Estimated by a model fitted to DFT

Compound; Functional; Remark; Result
TaNi3 (001) grown on PbClF (001); ML-r²SCAN+rVV10; this method failed a lab check: work of separation; work of separation (WoS) 0.73 J/m2
CaMg2As2 (0001) grown on Bi2Se3 (0001); ML-r²SCAN+rVV10; -; work of separation (WoS) 0.66 J/m2
P42/mnm CoGa3(100) on Pnma TiB(001); ML-r²SCAN+rVV10; -; work of separation (WoS) 3.95 J/m2
Ama2 Sr2GeSe4(010) on Fm-3m PbSe(110); ML-r²SCAN+rVV10; -; work of separation (WoS) 0.64 J/m2
NbRh3 (100) grown on LaRh (010); ML-r²SCAN+rVV10; -; work of separation (WoS) 2.88 J/m2
HfB2 (10-11) grown on Ti2O (0001); ML-r²SCAN+rVV10; -; work of separation (WoS) 4.64 J/m2
Pm-3m MgAu(111) on Im-3m Na(110); ML-r²SCAN+rVV10; -; work of separation (WoS) 1.34 J/m2
I4/mmm NbPd3(001) on F-43m InSb(110); ML-r²SCAN+rVV10; this method failed a lab check: work of separation; work of separation (WoS) 2.25 J/m2
NiAs (10-11) grown on Zr (0001); ML-r²SCAN+rVV10; -; work of separation (WoS) 3.97 J/m2
Ta5Si3 (211) grown on Ti (10-10); ML-r²SCAN+rVV10; -; work of separation (WoS) 4.54 J/m2
V5Si3 (100) grown on Co2Si (001); ML-r²SCAN+rVV10; -; work of separation (WoS) 4.63 J/m2
NbIr (101) grown on PbF2 (111); ML-r²SCAN+rVV10; this method failed a lab check: work of separation; work of separation (WoS) 1.4 J/m2
LaZn5 (11-21) grown on Ba2NF (01-12); ML-r²SCAN+rVV10; this method failed a lab check: work of separation; work of separation (WoS) 0.67 J/m2
Sb2S3 (100) grown on SrMoO4 (001); ML-r²SCAN+rVV10; -; work of separation (WoS) 0.26 J/m2
RhSi (110) grown on CoGe2 (201); ML-r²SCAN+rVV10; -; work of separation (WoS) 2.56 J/m2
Pt2Si (112) grown on CuInSe2 (110); ML-r²SCAN+rVV10; this method failed a lab check: work of separation; work of separation (WoS) 1.43 J/m2
P6/mmm HfB2(11-20) on P63/mmc Ti2GaN(0001); ML-r²SCAN+rVV10; -; work of separation (WoS) 4.81 J/m2
tetragonal YSi2 (001) grown on ZrTe3 (001); ML-r²SCAN+rVV10; -; work of separation (WoS) 0.54 J/m2
Pm-3m LaSn3(110) on I-42d ZnSiAs2(110); ML-r²SCAN+rVV10; this method failed a lab check: work of separation; work of separation (WoS) 1.07 J/m2
F-43m VFeSb(110) on I-42d CuAlSe2(101); ML-r²SCAN+rVV10; -; work of separation (WoS) 1.28 J/m2
KMgF3 (100) grown on AgCl (100); ML-r²SCAN+rVV10; -; work of separation (WoS) 0.69 J/m2
La (001) in contact with NiSi2 (110) (fluorite type); ML-r²SCAN+rVV10; this method has passed no lab check, and failed one on pairs that react; interfacial cleavage energy 2.75 J/m2
Ta6S (001) grown on triclinic HfZrO4 (101) [baddeleyite (-101)]; ML-r²SCAN+rVV10; this method failed a lab check: work of separation; work of separation (WoS) 2.48 J/m2
P-4m2 InGaP2(100) [zincblende (110)] on P63/mmc AgAlO2(10-10); ML-r²SCAN+rVV10; -; work of separation (WoS) 0.82 J/m2